Estimated by a model fitted to DFT

| compound | theory | remark | work of separation [J/m²] |
|---|---|---|---|
| fcc palladium(111) covered by rhombohedral titanium(III) oxide (0001) | ML-estimated r2SCAN+rVV10 | - | 3.3 |
| tetragonal calcium molybdate (112) covered by body-centered tetragonal indium(001) | ML-estimated r2SCAN+rVV10 | this method failed a lab check: work of separation | 0.45 |
| orthorhombic vanadium monoboride (010) covered by cubic V₃Sb(100) | ML-estimated r2SCAN+rVV10 | - | 5.17 |
| I-42d ZnGeP2(101) on F-43m GaP(110) | ML-estimated r2SCAN+rVV10 | - | 0.94 |
| rhombohedral KDyS₂(0001) covered by kagome CoSn(101̄0) | ML-estimated r2SCAN+rVV10 | this method failed a lab check: work of separation | 0.32 |
| antifluorite potassium telluride (111) covered by β-TeO₃(0001) | ML-estimated r2SCAN+rVV10 | - | 1.02 |
| pyrochlore gadolinium titanate (100) covered by tetragonal pentaniobium trisilicide (100) | ML-estimated r2SCAN+rVV10 | this method failed a lab check: work of separation | 1.78 |
| interface between silver(001) and ditantalum silicide (112) | ML-estimated r2SCAN+rVV10 | this method has passed no lab check, and failed one on pairs that react | 2.64 |
| trigonal BaMg₂Bi₂(101̄1) covered by orthorhombic LiC(101) | ML-estimated r2SCAN+rVV10 | - | 0.6 |
| tetragonal molybdenum disilicide (001) covered by fcc nickel(110) | ML-estimated r2SCAN+rVV10 | - | 4.42 |
| Hf(0001) on V-ended V3Si(001) (A15 structure) | ML-estimated r2SCAN+rVV10 | this method has passed no lab check, and failed one on pairs that react | 3.94 |
| cubic PtSn₂(111) covered by tetragonal hafnium dihydride (101) | ML-estimated r2SCAN+rVV10 | - | 1.43 |
| α2-Ti₃Al(101̄0) covered by tantalum nitride (101̄0) [P6̄m2] | ML-estimated r2SCAN+rVV10 | - | 3.62 |
| P63/mmc TaS2(0001) on P6322 BaAl2O4(0001) | ML-estimated r2SCAN+rVV10 | this method failed a lab check: work of separation | 0.51 |
| Cmcm ZrTe5(010) on P6222 NbSi2(0001) | ML-estimated r2SCAN+rVV10 | - | 0.97 |
| cubic strontium chloride (110) covered by tetragonal Cu₂ZnSiTe₄(110) | ML-estimated r2SCAN+rVV10 | - | 0.39 |
| B₂₇-TiB(210) covered by hexagonal niobium diboride (101̄1) | ML-estimated r2SCAN+rVV10 | - | 3.77 |
| hexagonal cobalt(101̄1) covered by cubic LaRu₂(111) | ML-estimated r2SCAN+rVV10 | - | 3.18 |
| cubic RuGe(100) covered by rhombohedral indium borate (101̄4) | ML-estimated r2SCAN+rVV10 | - | 0.88 |
| I4/mmm Pt2Si(101) on Fm-3m K2O(111) | ML-estimated r2SCAN+rVV10 | this method failed a lab check: work of separation | 0.74 |
| trigonal zirconium ditelluride (0001) covered by orthorhombic dimolybdenum carbide (010) | ML-estimated r2SCAN+rVV10 | - | 1.57 |
| R3c BiFeO3(11-20) on R-3c LaAlO3(10-14) | ML-estimated r2SCAN+rVV10 | - | 3.27 |
| tetragonal diiron boride (211) covered by MAX-phase Zr₂InN(0001) | ML-estimated r2SCAN+rVV10 | - | 4.77 |
| orthorhombic calcium bromide (010) covered by C49 zirconium disilicide (001) | ML-estimated r2SCAN+rVV10 | this method failed a lab check: work of separation | 0.41 |
| Fm-3m NdS(100) on P63/mmc Be(0001) | ML-estimated r2SCAN+rVV10 | - | 1.52 |
| interface between magnesium(0001) and niobium nitride (110) | ML-estimated r2SCAN+rVV10 | this method has passed no lab check, and failed one on pairs that react | 2.28 |
| body-centered tetragonal indium(001) covered by anti-ThCr2Si2-type La₂BiO₂(103) | ML-estimated r2SCAN+rVV10 | - | 0.78 |
| rhombohedral KLaTe₂(101̄4) covered by silica(001) [I4̄2d] | ML-estimated r2SCAN+rVV10 | - | 1.54 |
| tetragonal TiGa₃(112) covered by tetragonal zirconium monosulfide (001) | ML-estimated r2SCAN+rVV10 | - | 1.61 |
| interface between cerium(001) and yttrium phosphate (100) | ML-estimated r2SCAN+rVV10 | this method failed a lab check: a work of adhesion's change between two substrates | 1.19 |
| P42/mnm CrO2(100) on C2/c LuNbO4(010) | ML-estimated r2SCAN+rVV10 | this method failed a lab check: work of separation | 1.01 |
| α-V₂C(111) covered by tetragonal niobium phosphide (001) | ML-estimated r2SCAN+rVV10 | - | 4.74 |